Values estimated by a neural network for real and hypothetical materials (not calculations)

2L-Ta3SeI7 by ML-r²SCAN+rVV10 (remark: this method failed a lab check) => work of adhesion 0.26 J/m^2
2L-CrOCl by ML-r²SCAN+rVV10 (remark: this method failed a lab check) => work of adhesion 0.24 J/m^2
2L-AgLuP2Se6 by ML-r²SCAN+rVV10 (remark: this method failed a lab check) => work of adhesion 0.26 J/m^2
bilayer SnBi2Se4 by ML-r²SCAN+rVV10 (remark: this method failed a lab check) => work of adhesion 0.30 J/m^2
2L-Mn2BiTe2 by ML-r²SCAN+rVV10 (remark: this method failed a lab check) => work of adhesion 0.41 J/m^2
2L-Nb2GeTe4 by ML-r²SCAN+rVV10 (remark: this method failed a lab check) => work of adhesion 0.33 J/m^2
2L-CrPSe4 by ML-r²SCAN+rVV10 (remark: this method failed a lab check) => work of adhesion 0.27 J/m^2
bilayer NbRhTe3 by ML-r²SCAN+rVV10 (remark: this method failed a lab check) => work of adhesion 0.37 J/m^2
2L-Nb2AsS2 by ML-r²SCAN+rVV10 (remark: this method failed a lab check) => work of adhesion 0.39 J/m^2
2L-MnClBr by ML-r²SCAN+rVV10 (remark: this method failed a lab check) => work of adhesion 0.20 J/m^2
2L-FeBr3 by ML-r²SCAN+rVV10 (remark: this method failed a lab check) => work of adhesion 0.20 J/m^2
bilayer CrAsS4 by ML-r²SCAN+rVV10 (remark: this method failed a lab check) => work of adhesion 0.26 J/m^2
bilayer MnS by ML-r²SCAN+rVV10 (remark: this method failed a lab check) => work of adhesion 0.38 J/m^2
2L-ScTeI by ML-r²SCAN+rVV10 (remark: this method failed a lab check) => work of adhesion 0.22 J/m^2
2L-ReO3F by ML-r²SCAN+rVV10 (remark: this method failed a lab check) => work of adhesion 0.29 J/m^2
bilayer InO by ML-r²SCAN+rVV10 (remark: this method failed a lab check) => work of adhesion 0.32 J/m^2
bilayer HfTiTe4 by ML-r²SCAN+rVV10 (remark: this method failed a lab check) => work of adhesion 0.34 J/m^2
2L-CaTe2Cl by ML-r²SCAN+rVV10 (remark: this method failed a lab check) => work of adhesion 0.34 J/m^2
bilayer NiS2 by ML-r²SCAN+rVV10 (remark: this method failed a lab check) => work of adhesion 0.45 J/m^2
2L-MnI2 by ML-r²SCAN+rVV10 (remark: this method failed a lab check) => work of adhesion 0.20 J/m^2
2L-WCu2Se4 by ML-r²SCAN+rVV10 (remark: this method failed a lab check) => work of adhesion 0.31 J/m^2
2L-ZrHfS4 by ML-r²SCAN+rVV10 (remark: this method failed a lab check) => work of adhesion 0.27 J/m^2
2L-CuIN3 by ML-r²SCAN+rVV10 (remark: this method failed a lab check) => work of adhesion 0.25 J/m^2
2L-InSe by ML-r²SCAN+rVV10 (remark: this method failed a lab check) => work of adhesion 0.24 J/m^2